compound & symmetry & case & method & remark & result \\
\hline
amorphous SiO2/HfO2 interface modified by an oxide layer of 75 at.% Ti and 25 at.% Pb on a cation basis & - & - & ML-DFT (r2SCAN) & a learned potential made the glass; this method failed a lab check; the HfO2 is largely crystalline & threshold voltage shift ΔVth -0.30 V \\
a-In8Ge16Se76 & - & - & ML-DFT (r2SCAN) & a learned potential made the glass & static dielectric constant ε0 10 \\
triclinic intermetallic Sc7AlIn14Ga10 & P-1, triclinic & - & ML-r2SCAN, quasi-harmonic to first order & - & mean linear thermal expansion coefficient at 300 K from r2SCAN 17 10⁻⁶/K \\
orthorhombic La2SeO2 & Pnma, orthorhombic & - & ML-DFT (r2SCAN) & - & bulk modulus 73 GPa \\
a-(GeO2)0.774(Y2O3)0.075(MgO)0.151 & - & - & ML-r2SCAN+rVV10 & a learned potential made the glass & dens. 4.3 g/cm³ \\
tetragonal manganese cobalt zinc carbide (Mn2Co4Zn2C) & I4/mmm, tetragonal & (1 1 0) face & ML-DFT (r2SCAN) & - & specific surface energy 2.0 J/m² \\
Ba7ZrAl8Pd14 & P63/mmc & neutral Al vacancy, Al-rich & ML-DFT (r2SCAN) & - & E_f 2.1 eV \\
ML PdSe2/ZrTe2 interface & - & - & ML-r2SCAN+rVV10 with HSE06 band edges & this method failed a lab check & φBn 1.3 eV \\
junction between In0.5Al0.5As0.8125Sb0.1875 and InAlAs (In content 37.5%), strained to InP (001) & - & - & ML-HSE06 + spin-orbit coupling & this method failed a lab check & hole barrier from In0.5Al0.5As0.8125Sb0.1875 into In0.375Al0.625As 0.3 eV \\
orthorhombic Cr2TaLaTeO12 & C222, orthorhombic & - & ML-r2SCAN+U & - & estimated E_gap 2.1 eV \\
rhombohedral intermetallic Pt3Cd2In2 & R-3m, rhombohedral & - & ML-DFT (r2SCAN) & - & estimated E_gap 0.0 eV \\
orthorhombic intermetallic KAl & Cmcm, orthorhombic & - & ML-DFT (r2SCAN) & - & estimated E_gap 0.0 eV \\
VZn3/α-Ga2O3(0001) metal-semiconductor junction & - & - & ML-DFT (r2SCAN) & - & interface energy 0.9 J/m² \\
Y2Sn3GeCO13 & Cm & - & ML-DFT (r2SCAN) & - & static εr 12 \\
a-Sb13Te41Se46 & - & - & ML-r2SCAN+rVV10 & a learned potential made the glass & per-atom formation energy 0.0 eV per atom \\
Al0.125Ga0.875Sb/In0.625Ga0.375As on AlSb(110) & - & - & ML-HSE06 + spin-orbit coupling & this method failed a lab check & electron barrier from Al0.125Ga0.875Sb into In0.625Ga0.375As -1.1 eV \\
CrCuSi2B12 & Pc & (010) surface & ML-DFT (r2SCAN) & - & ionisation energy 4.8 eV \\
Hf2Si/ZnS(001) metal-semiconductor junction & - & - & ML-r2SCAN with HSE06 band edges & this method failed a lab check & φBn 0.9 eV \\
tetragonal intermetallic Sc3Ag2Y2 (1 1 0) surface & I4/mmm, tetragonal & - & ML-DFT (r2SCAN) & - & work function Φ 3.4 eV \\
a-Hf0.81Al0.13Sr0.06O0.401N0.982 & - & - & ML-r2SCAN+rVV10 & a learned potential made the glass & E-modulus 157 GPa \\
RhSi/β-Ga2O3(100) metal-semiconductor junction & - & - & ML-r2SCAN with HSE06 band edges & this method failed a lab check & φBn 0.4 eV \\
orthorhombic intermetallic Sc2AuZn3 & Fmmm, orthorhombic & - & ML-DFT (r2SCAN) & - & shear modulus G 50 GPa \\
Ge2Pd2Se3S3 & P21/c & Ge and Pd on each other's sites, charge: 0 & ML-r2SCAN+rVV10 & - & total energy change on exchanging the positions of two nearby atoms 2.1 eV \\
monoclinic silver tin selenide (Ag2SnSe2) & C2/c, monoclinic & - & ML-r2SCAN+rVV10 & - & E_form -0.2 eV per atom \\